Neural-network predictions for possibly hypothetical materials:

- Pb(111)/Sr-terminated SrMoO3(001) stack: ML-r²SCAN+rVV10 (remark: this method failed a lab check) interface separation energy 0.77 J/m2
- MnInPO4 [P21, monoclinic]: ML-HSE06 high-frequency dielectric constant ε∞ 3.43
- Ta2Si(112) (I4/mcm)/InGaN2(100) (Pmc21) [wurtzite (11-20)] interface: ML-r²SCAN+rVV10 (remark: this method failed a lab check) work of separation per unit area 3.17 J/m2
- SeO2 [C2/c, monoclinic], Va(O), in the growth that favours it most: ML-r²SCAN+rVV10 with HSE06 band edges (remark: further charges may be stable) defect formation energy E^f for a mid-gap Fermi level 1.02 eV